ML-DFT-HSE06 predicts that Sr2P2O7 (space group C2/c) has a predicted band gap of 7.04 eV. ML-DFT-HSE06 predicts that Sr₂PtN₂ (space group I4/mmm) has a predicted band gap of 1.12 eV. ML-DFT-HSE06 predicts that Hf₆SnO₁₃ (space group P1̄) has a predicted band gap of 3.33 eV. ML-HSE06+D3 predicts that WBiPSe₂ (space group Pca2₁) has a predicted band gap of 0.68 eV. ML-DFT-HSE06 predicts that Nb₂O₂(Ti₂O₅)(TiO₃)₂ (space group Pc) has a predicted band gap of 3.60 eV. an ML model of an optimally tuned hybrid gives BiMgF₆ (space group Amm2) a predicted band gap of 3.98 eV. ML-DFT-HSE06 predicts that CsYbNaBi (space group P-4m2) has a predicted band gap of 1.06 eV. ML-DFT-HSE06 gives KPb₂Br₅ (space group I4/mcm) a predicted band gap of 3.77 eV. ML-DFT-HSE06 predicts that TlAs₄F₁₃ (space group I4̄) has a predicted band gap of 6.54 eV. ML-DFT-HSE06 predicts that Na₂PbMnCl₆ (space group R3) has a predicted band gap of 4.79 eV. ML-HSE06+D3 predicts that Ca₃Cd₇(OH)₁₀F₁₀ (space group P2₁/m) has a predicted band gap of 4.12 eV. an ML model of an optimally tuned hybrid with spin-orbit coupling gives La₃YbYS₄Cl₇ (space group P1̄) a predicted band gap of 3.26 eV.